Machine-learning estimates, not calculations

4H-SiC, Sb-on-C substitution adjacent to an extra Cr atom between lattice sites / ML-estimated HSE06 / binding energy of the pair in charge state +2 -0.21 eV
zircon-type ZrSiO4, B on Si's site next to interstitial K / ML-predicted HSE06 (remark: shallow levels aren't counted) / +2/+1 thermodynamic level below the CBM 6.4 eV
monoclinic HfO2, Lu occupying one Hf site adjacent to an interstitial Na atom / ML-predicted HSE06 / binding energy of the +1 complex 0.13 eV
ceria (CeO2), extra, interstitial Cr atom beside Fe on the Ce site / ML-estimated HSE06 (remark: shallow levels aren't counted) / location of ε(+2/+1) above the valence band edge 1.98 eV
silicon, interstitial Si atom directly beside one Si atom in an interstitial position / estimated HSE06 (remark: shallow levels aren't counted) / +1/0 thermodynamic level (from VBM) 0.37 eV
HfZrO4 (Pc), Ti on Hf's site next to interstitial F, an ordered alloy / ML-estimated HSE06 / binding energy (positive if they attract) (Ti_Hf(0) + F_i(0) → Ti_Hf–F_i(0)) 0.23 eV
corundum (Al2O3), S on the O site next to Sr in place of one Al atom / estimated HSE06 / binding energy for S_O(+3) + Sr_Al(+1) → S_O–Sr_Al(+4) 3.27 eV
2H-MoS2, nearest-neighbour configuration of one Ba atom in place of a host Mo atom and a single Re atom replacing Mo / ML-predicted HSE06 / binding energy of the pair in charge state 0 0.73 eV
wurtzite ZnO (P63mc), silver replacing a zinc atom paired with interstitial cobalt / estimated HSE06 / fixed-charge binding energy (q = +2) 1.2 eV
wurtzite GaN, scandium replacing a gallium atom next to interstitial nitrogen / ML-estimated HSE06 (remark: shallow levels aren't counted) / 0/-1 thermodynamic level (from VBM) 2.44 eV
wurtzite AlN (P63mc), Si on N's site next to Ti on Al's site / ML-predicted HSE06 / binding energy for E_F pinned at mid-gap 1.43 eV
diamond-cubic Ge (Fd-3m), arsenic substituting for germanium next to a zinc atom occupying a germanium site / ML-HSE06 / fixed-charge binding energy for As_Ge(+1) + Zn_Ge(-2) → As_Ge–Zn_Ge(-1) 0.87 eV
cubic BN, single Nb atom replacing B as a nearest neighbour of a single F atom replacing N / estimated HSE06 / complex binding energy with E_F at the valence band's top -1.9 eV
zircon-type HfSiO4, C_O-Y_Si complex / estimated HSE06 / binding energy (positive if they attract) (C_O(+2) + Y_Si(-1) → C_O–Y_Si(+1)) 2.4 eV
ZrO2 (P42/nmc), migration of interstitial Ga, tetragonal, charge +1 / ML-r2SCAN / energy barrier for diffusion (excluding formation) 1.57 eV
InGaZnO4 (P2/m), nearest-neighbour pair of the Nb-on-Zn substitution and a single Mg atom replacing Zn, an ordered alloy / ML-estimated HSE06 / binding energy of the pair in charge state +3 0.05 eV
CdTe (F-43m), interstitial Ca diffusion, zinc-blende, charge +2 / ML-estimated HSE06 / hopping barrier for long-range diffusion 1.01 eV
bulk 2H-WS2, Be on W's site next to Ga on W's site / surrogate HSE06 (remark: shallow levels aren't counted) / thermodynamic charge transition level (-1/-2) from the valence band 0.58 eV
diamond, substitutional Se on the C sublattice diffusing with a C vacancy [+2] / ML-predicted HSE06 / migration energy 9.33 eV
MgO (Fm-3m), Se on O's site next to interstitial vanadium (V, which isn't a vacancy) / ML-predicted HSE06 / binding energy (positive if they attract) (between neutral defects) 0.47 eV
hexagonal GeO2, complex of S substituting for O and an extra Mn atom between lattice sites at nearest-neighbour separation / surrogate HSE06 (remark: shallow levels aren't counted) / location of ε(+1/0) above the valence band edge 4.3 eV
bulk 2H-WSe2, S_Se-Si_W pair / ML-HSE06 / energy lowering upon pairing, S_Se(0) + Si_W(-1) → S_Se–Si_W(-1) 0.04 eV
In2O3 (Ia-3), interstitial Ge diffusion, bixbyite, charge +2 / ML-r2SCAN / migration energy 1.34 eV
AlAs (F-43m), F_As-V_As pair, q = -1, zinc-blende / ML-estimated r2SCAN / migration barrier 2.61 eV